{"formula": "InAg₂BS₂O₂", "sg": "No. 156", "case": "temperature: 300 K", "xc": "ML-DFT (r2SCAN)", "lattice thermal conductivity κL for 100 nm grains [W/mK]": 1.21}
{"formula": "CdCoMn₃O₈", "sg": "No. 8", "xc": "ML-r2SCAN+U", "Curie-Weiss temperature θCW [K]": 61}
{"formula": "RbGa(NH2)4", "sg": "P4/n", "xc": "ML-r2SCAN+rVV10 and r2SCAN", "polaron-renormalized electron effective mass [m0]": 0.74}
{"formula": "La₆Al₂SiSbCS", "sg": "No. 166", "xc": "ML-DFT (r2SCAN)", "ρ·λ [×10⁻¹⁶ Ω m²]": 44.2}
{"formula": "Sr3La2O6", "sg": "Pmc21", "xc": "ML-DFT (r2SCAN)", "total IR intensity [km/mol]": 8233}
{"formula": "Sr₇Ca₁₄InGa₁₄Ni₅", "sg": "No. 12", "xc": "ML-DFT (r2SCAN)", "ε2 at 0.5 eV excluding the intraband (Drude) term": 64}
{"formula": "SrPdCr2O8", "sg": "P-3", "xc": "ML-r2SCAN shifted to the HSE06 gap", "n⊥c (λ = 589 nm)": 2.49}
{"formula": "Sr₂Rh₂Al₁₅", "sg": "No. 166", "xc": "ML-DFT (r2SCAN)", "Pugh ratio (K/G)": 1.59}
{"formula": "OPtBi4", "sg": "R3m", "xc": "ML-r2SCAN+rVV10", "ε2 at 2 eV excluding the intraband (Drude) term": 20.8}
{"formula": "ZnGe₂P₂", "sg": "No. 3", "xc": "ML-r2SCAN+rVV10", "electron DOS effective mass [m0]": 0.70}
{"formula": "BaMn₃Zn₂CoF₁₅", "sg": "No. 14", "xc": "ML-r2SCAN+U", "separation of the two highest valence bands in the VBM spin channel [eV]": 0.005}
{"formula": "CaLaZnLuO₆", "sg": "No. 7", "xc": "ML-r2SCAN+U", "Young's modulus E [GPa]": 156}